Machine-learning estimates for known or invented materials (not calculations)

When a (10-11)-oriented CuFeN surface in R3m is calculated with ML-DFT (r2SCAN), the γ_surf is 1.16 J/m2. We ran ML-DFT (r2SCAN) on Zr3N4 in P6_3/m and found that its K0 is 167 GPa. We ran ML-DFT (r2SCAN) on the (111) surface of CrMn2Zn in P4/mmm and found that its γ_surf is 1.67 J/m2. We ran ML-r²SCAN+rVV10 on a (111)-oriented BaF2 surface in Fm-3m and found that its VBM depth below vacuum is 7.70 eV. We ran ML-DFT (r2SCAN) on amorphous Te0.34Si0.3Sb0.19Se0.17 (remark: a learned potential made the glass) and found that its static dielectric constant is 13.9. We ran ML-r²SCAN+rVV10 on Cs2NaBAs2 in C2/m and found that its κL (avg., isotopically pure, 300 K, r2SCAN-BTE) is 0.56 W m-1 K-1. When monolayer PdS2 on a Sc(10-10) electrode is calculated with ML-r²SCAN+rVV10, the unrelaxed work of adhesion is 7.15 J/m2. When TaAg9Sb2F24 in P2/c is calculated with ML-hybrid DFT (HSE06), the estimated band-gap energy is 2.75 eV. We ran an ML model of a learned potential on amorphous gallium silicon lanthanum oxynitride (Ga0.39Si0.38La0.23O1.067N0.415) and found that its mass per unit volume is 4.34 g/cc. When Ag7CdIn4 in C2/m is calculated with ML-r²SCAN, from the Fermi surface, the average plasma frequency is 6.71 eV. We ran ML-DFT (r2SCAN) on ordered Cd0.8Zn0.2Te in R3m and found that its K0 is 41.7 GPa. We ran ML-DFT (r2SCAN) on NdCuSi2 in Cmcm and found that its electrical resistivity at 300 K is 23.4 micro-ohm cm. When Fm-3m BaF2(111) on Pm-3m LaAlO3(110) is calculated with ML-r²SCAN+rVV10 (remark: this method failed a lab check), the work of separation per unit area is 1.14 J/m2. When a (11-20)-oriented NaTlSO4 surface in P31c (from the bulk band edges) is calculated with ML-hybrid DFT (HSE06), the VBM depth below vacuum is 7.33 eV. We ran ML-r²SCAN+rVV10 on a learned potential's paths on vacancy-mediated As self-diffusion in As2S3 in Pnma (ion charge: 3, path: the easiest) and found that its Em is 0.79 eV. We ran ML-r²SCAN+rVV10 with HSE06 band edges on Zr3GeO8(001) covered by Ga2AsP(001) [zincblende (100)] and found that its valence band step from Zr3GeO8 to Ga2AsP is 4.18 eV. We ran ML-r²SCAN+rVV10 on Na2PuSe3 in C2/m and found that its electron band mass is 11.8 m₀. We ran ML-DFT (r2SCAN) on amorphous Si0.8Al0.17La0.03Ox (remark: a learned potential made the glass) and found that its formation energy is -2.97 eV atom⁻¹. When P and Si on each other's sites in Si3BP5 in P6_3/mmc (charge: 0) is calculated with ML-r²SCAN+rVV10, the energy cost of swapping two nearby atoms is 0.75 eV. When TiCr2 on β-Ga2O3(100) is calculated with ML-r²SCAN with HSE06 band edges (remark: this method failed a lab check), the n-type Schottky barrier height is 0.21 eV. When Zn4Pb4Cl3F21 in R-3 is calculated with ML-GW (G0W0@r²SCAN), the estimated band-gap energy is 4.91 eV. When NaAgTiO3 in P2_1/m is calculated with ML-DFT (r2SCAN), the estimated band-gap energy is 2.19 eV. We ran ML-r²SCAN+rVV10 on the (11-1) surface of Sr6Si3B2Te12S3 in P-1 and found that its VBM depth below vacuum is 5.14 eV. When a film of BaPdS2(110) on LuPO4(110) is calculated with ML-r²SCAN+rVV10 (remark: this method failed a lab check), the work of separation per unit area is 0.46 J/m2. When a (010)-oriented Nb3Ga7 surface in Cmmm is calculated with ML-DFT (r2SCAN), the vacuum work function is 4.27 eV. When PbTm2S4 in Pnma is calculated with ML-DFT (r2SCAN), the hole effective mass mh* is 1.41 m₀. When a (001)-oriented YNb2Ge2 surface in I4/mmm is calculated with ML-DFT (r2SCAN), the vacuum work function is 2.76 eV. When the Ca0.5Pb0.5Zr0.75Sn0.25O3/PbTiO3 interface grown on KTaO3(001) is calculated with an ML model of a dielectric-dependent hybrid + spin-orbit coupling (remark: this method failed a lab check), the conduction band step from Ca0.5Pb0.5Zr0.75Sn0.25O3 to PbTiO3 is -1.99 eV. We ran ML-DFT (r2SCAN) on crystalline Ta3VC4 on an a-Al2O3 substrate (remark: a learned potential made the glass) and found that its unrelaxed W_sep is 1.28 J/m2. We ran ML-hybrid DFT (HSE06) on a (11-1)-oriented ordered GeSe1.5S0.5 surface in Cm (from the bulk band edges) and found that its VBM depth below vacuum is 6.45 eV. We ran ML-DFT (r2SCAN) on Fe3Os on an a-ZrO2 substrate (remark: a learned potential made the glass; this method failed a lab check) and found that its WF_eff is 4.40 eV. When Zr2Rh on a diamond(110) substrate is calculated with ML-r²SCAN with HSE06 band edges (remark: this method failed a lab check), the n-type Schottky barrier height is 4.38 eV.